Surrogate-model predictions for possibly hypothetical materials (not simulated directly)

Q: What does ML-r2SCAN give for Rh6Cu2O in P21/c?
A: The elastic modulus is 241 GPa.

Task: estimate the ML-r2SCAN result for Ge4S7SeSn4 in P21, #4 (at a temperature of 300 K).
Answer: median phonon group velocity (heat-carrying modes) 1.6 km/s

Task: estimate the ML-r2SCAN result for Ga9La10Si5V6 in Fmmm, #69.
Answer: electrical resistivity times electron MFP 55 ×10⁻¹⁶ Ω m²

Q: What does ML-r2SCAN+rVV10 shifted to the HSE06 gap give for ThHTeBr in I4/m?
A: The refractive index in the long-wavelength limit is 2.7.

Q: What does ML-r2SCAN give for Ba2HoBiO6 in R-3?
A: The elastic modulus is 170 GPa.

Task: estimate the ML-r2SCAN result for As12Hf3Sr6TiZr2 in P321, #150.
Answer: λ at the reflectance dip 446 nm

Q: What does ML-r2SCAN give for Cu5GaSi in P4/mmm?
A: The ε_2^inter(2 eV) is 5.8.

Q: What does ML-r2SCAN+U give for Ni2HfSnO6 in R3?
A: The predicted dE_g^dir/d ln V is -4.1 eV.

Task: estimate the ML-r2SCAN+rVV10 and r2SCAN result for AgSe7SiY3 in P63, #173.
Answer: piezoelectric voltage constant g_33 maximized over crystal orientation 181 mV m/N

Q: What does ML-r2SCAN give for AsMg3N in Pm-3m, #221?
A: The dE_g/dP is 11 meV/GPa.

Q: What does ML-r2SCAN+rVV10 give for InSb2Tb2 in P4/mbm, #127?
A: The stiffness matrix element C12 is 47 GPa.

Task: estimate the ML-r2SCAN result for CaGe2O7Zr in C2, #5.
Answer: largest piezoelectric shear constant d 29 pC/N